LiAgSnCl6 (lithium silver tin chloride) [R-3m], (12-32) surface plane
functional: ML-r²SCAN
surface energy: 0.1 J/m²

amorphous Ta58Al37Zr5 oxide
functional: ML-r²SCAN with HSE06's shift
remark: a learned potential made the glass; this method failed a lab check
estimated Tauc gap: 4.8 eV

interface of In0.25Ga0.75As0.625P0.375 with GaAsP (P content 18.75%) on a (110) Ga substrate
functional: ML-HSE06 + spin-orbit coupling
remark: this method failed a lab check
electron barrier from the first layer into the second: 0.1 eV

GaHf2N3 (gallium hafnium nitride) [P-3m1], (10-12) surface plane
functional: ML-RPBE
adsorption energy of H by RPBE: -0.3 eV

In0.9375Ga0.0625As/In0.625Al0.375As on InP(001)
functional: ML-HSE06 + spin-orbit coupling
remark: this method failed a lab check
electron barrier from the first layer into the second: 0.5 eV

Ca2RhSiO6 [I41md]
functional: ML-HSE
estimated band gap: 0.8 eV

Rb4ZnP2 (rubidium zinc phosphide) [R-3m]
functional: ML-HSE
electronic permittivity: 4.2

monolayer ZrSe3 on Sc(10-10)
functional: ML-r²SCAN+rVV10
unrelaxed work of separation: 5.6 J/m²